| Crystal | Theory | n-type Schottky barrier height [eV] |
|---|---|---|
| BaWO4 (101)/Ru (0001) interface | ML-r²SCAN+rVV10 with HSE06 band edges | 2.21 |
| TiO2-terminated SrTiO3 (001)/Sr (001) interface | ML-r²SCAN+rVV10 with HSE06 band edges | -0.18 |
| HfGeO4 (112)/Fe (110) interface | ML-r²SCAN+rVV10 with HSE06 band edges | 2.54 |
| SrF2 (111)/Os (0001) interface | ML-r²SCAN+rVV10 with HSE06 band edges | 3.80 |
| Sr-terminated SrHfO3 (010)/Cd (0001) interface | ML-r²SCAN+rVV10 with HSE06 band edges | 2.66 |
| baddeleyite-type HfO2 (001)/Tl (0001) interface | ML-r²SCAN+rVV10 with HSE06 band edges | 1.36 |
| Cu(001) on BeO(11−20) (wurtzite structure) | ML-r²SCAN+rVV10 with HSE06 band edges | 4.98 |
| Au(001) on LaInO3(001) (orthorhombic perovskite structure) | ML-r²SCAN+rVV10 with HSE06 band edges | 2.17 |
| Pd(111) on ZrO2-ended BaZrO3(001) (cubic perovskite structure) | ML-r²SCAN+rVV10 with HSE06 band edges | 2.37 |
| SrO-terminated SrTiO3 (001)/Ca (111) interface | ML-r²SCAN+rVV10 with HSE06 band edges | 0.07 |
| Pt3Sn(111) on LaScO3(100) (orthorhombic perovskite structure) | ML-r²SCAN+rVV10 with HSE06 band edges | 3.02 |
| InTaO4 (−111)/Pb (111) interface | ML-r²SCAN+rVV10 with HSE06 band edges | 1.91 |
| bixbyite-type In2O3 (110)/CuPd (110) interface | ML-r²SCAN+rVV10 with HSE06 band edges | 0.21 |
| YF3 (010)/Ir (111) interface | ML-r²SCAN+rVV10 with HSE06 band edges | 4.54 |
| diamond-type C (001)/Rh (111) interface | ML-r²SCAN+rVV10 with HSE06 band edges | 4.51 |
| Ni(111) on Ta2O5(110) (B-type pentoxide structure) | ML-r²SCAN+rVV10 with HSE06 band edges | 1.87 |
| ZnGa2O4 (001)/Ag (111) interface | ML-r²SCAN+rVV10 with HSE06 band edges | 1.19 |
| BeO (10−10)/Tl (0001) interface | ML-r²SCAN+rVV10 with HSE06 band edges | 4.68 |
| ZnAl2O4 (001)/Zn (0001) interface | ML-r²SCAN+rVV10 with HSE06 band edges | 2.36 |
| polar orthorhombic hafnia-type ZrO2 (110)/Zr (0001) interface | ML-r²SCAN+rVV10 with HSE06 band edges | 1.11 |
| Zn(0001) on KBr(001) (rock salt structure) | ML-r²SCAN+rVV10 with HSE06 band edges | 2.66 |
| Li2O (110)/Ag (111) interface | ML-r²SCAN+rVV10 with HSE06 band edges | 3.91 |
| CeO2 (110)/Na (110) interface | ML-r²SCAN+rVV10 with HSE06 band edges | 0.69 |
| corundum-type Al2O3 (11−20)/Pt3Sn (111) interface | ML-r²SCAN+rVV10 with HSE06 band edges | 3.69 |
| rutile-type SiO2 (100)/Al (001) interface | ML-r²SCAN+rVV10 with HSE06 band edges | 2.30 |
| Fe(110) on Y2O3(110) (bixbyite structure) | ML-r²SCAN+rVV10 with HSE06 band edges | 1.98 |
| Cu(111) on SiO2(111) (α-cristobalite structure) | ML-r²SCAN+rVV10 with HSE06 band edges | 4.81 |
| Ca-terminated CaSnO3 (010)/Al (111) interface | ML-r²SCAN+rVV10 with HSE06 band edges | -0.06 |
| LaPO4 (001)/Al (001) interface | ML-r²SCAN+rVV10 with HSE06 band edges | 2.59 |
| quartz-type GeO2 (0001)/Pt (001) interface | ML-r²SCAN+rVV10 with HSE06 band edges | 1.02 |
| Mg-terminated KMgF3 (001)/Au (001) interface | ML-r²SCAN+rVV10 with HSE06 band edges | 5.30 |
| diamond-type C (111)/CoAl (110) interface | ML-r²SCAN+rVV10 with HSE06 band edges | 4.00 |